Estimated by a model fitted to DFT

sphalerite-type CdTe, P_Cd-Ti_Cd
functional: ML-estimated hybrid DFT (HSE06)
Eb ((P_Cd-Ti_Cd)^3+ from P_Cd^+ + Ti_Cd^2+, isolated defects minus complex): -0.3 eV

BN (F-43m), P on N's site next to interstitial Co
functional: estimated hybrid DFT (HSE06)
Eb (neutral pair from neutral constituents, isolated defects minus complex): 0.52 eV

HfO2 (Pca21), Cd on Hf's site next to interstitial Mn
functional: ML-hybrid DFT (HSE06)
Eb (neutral pair from neutral constituents, isolated defects minus complex): 5.7 eV

monoclinic InGaZnO4 (P2/m), As_In-B_Ga, alloy in an ordered configuration
functional: estimated hybrid DFT (HSE06)
Eb (neutral pair from neutral constituents, isolated defects minus complex): 0.2 eV

4H-SiC (P6_3mc), N_C-Te_Si
functional: ML-hybrid DFT (HSE06)
Eb (EF at midgap, isolated defects minus complex): -0.38 eV

diamond cubic Si, P substitutional neighboring vanadium at an interstitial site
functional: ML-estimated hybrid DFT (HSE06)
Eb ((P_Si-vanadium_i)^0 from P_Si^+ + vanadium_i^0 + e⁻, isolated defects minus complex): 0.51 eV

monoclinic ZrO2 (P2_1/c), Ga_Zr-Li_Zr
functional: estimated hybrid DFT (HSE06)
Eb ((Ga_Zr-Li_Zr)^+ from Ga_Zr^0 + Li_Zr^+, isolated defects minus complex): 1.12 eV

cubic MgO (Fm-3m), F_O-Mn_i
functional: ML-estimated hybrid DFT (HSE06)
Eb ((F_O-Mn_i)^2+ from F_O^+ + Mn_i^+, isolated defects minus complex): -0.3 eV

zinc-blende GaAs, Al_Ga-Zn_Ga
functional: ML-estimated hybrid DFT (HSE06)
Eb ((Al_Ga-Zn_Ga)^- from Al_Ga^0 + Zn_Ga^-, isolated defects minus complex): 0 eV

monoclinic Ga2O3, Sc_Ga-O_i
functional: surrogate hybrid DFT (HSE06)
Eb ((Sc_Ga-O_i)^2- from Sc_Ga^0 + O_i^2-, isolated defects minus complex): 0.88 eV

2H-WS2 (P63/mmc), vacancy of S next to interstitial Cu
functional: estimated hybrid DFT (HSE06)
Eb ((V_S-Cu_i)^0 from V_S^- + Cu_i^+, isolated defects minus complex): 1.61 eV

zircon (ZrSiO4), Sn_Zr-Ni_i
functional: ML-estimated hybrid DFT (HSE06)
Eb (neutral pair from neutral constituents, isolated defects minus complex): 0.58 eV